{"compound": "Ba2RuO4", "space_group": "I4/mmm", "method": "ML-r²SCAN", "width of the energy range where the principal components of Re ε differ in sign [eV]": 0.87}
{"compound": "Sm(OK)2Cl", "space_group": "Pnma", "method": "ML-r²SCAN", "conduction-band density-of-states effective mass [m0]": 0.5}
{"compound": "Y5Ru4Pd", "space_group": "P4mm", "method": "ML-r²SCAN", "opaque-surface solar absorptance α_sol [%]": 41}
{"compound": "KInCl2Br2", "space_group": "P4/mmm", "method": "ML-r²SCAN shifted to the HSE06 gap", "ordinary refractive index at 589 nm": 1.8}
{"compound": "Ca3La3(BO3)5", "space_group": "P6_3mc", "method": "ML-r²SCAN", "maximum shear piezoelectric charge constant [pC/N]": 1.0}
{"compound": "Li2ZnI3Br", "space_group": "Pmn2_1", "method": "ML-r²SCAN+rVV10 shifted to the HSE06 gap", "photon energy hν at the 10 per micron onset of direct absorption [eV]": 5.2}
{"compound": "Rb3V2F9", "space_group": "P63/mmc", "system": "at 300 K", "method": "ML-r²SCAN+U+rVV10", "median heat-carrier speed [km s⁻¹]": 1.9}
{"compound": "MgAl2HfN4", "space_group": "Pmn2_1", "method": "ML-r²SCAN", "cell volume per atom [Å3/atom]": 12}
{"compound": "Ag2Mo4O13", "space_group": "P-4n2", "method": "ML-r²SCAN", "D_calc [g/cc]": 4.8}
{"compound": "Ru2FGa3", "space_group": "P4/mmm", "method": "ML-r²SCAN", "imaginary part of the interband dielectric function at 3 eV": 11}
{"compound": "Cs2LaTa6O3Br15", "space_group": "P-31c", "method": "ML-r²SCAN+SOC", "k-linear conduction-band spin-splitting coefficient [eV Å]": 0.000}
{"compound": "Pd2RhGa", "space_group": "I4/mmm", "method": "ML-r²SCAN", "reflectivity at 633 nm [%]": 63}